{"formula": "AlAg2Ca", "sg": "No. 62", "xc": "ML-DFT-r2SCAN", "elastic constant C13 [GPa]": 47}
{"formula": "V4GdO10", "sg": "No. 4", "xc": "ML-r2SCAN+U", "elastic constant C13 [GPa]": 89}
{"formula": "Hf2Ti2C3", "sg": "C2/m", "xc": "ML-DFT-r2SCAN", "elastic constant C13 [GPa]": 104}
{"formula": "Y2NaInO4", "sg": "P-6m2", "xc": "ML-DFT-r2SCAN", "elastic constant C13 [GPa]": 42}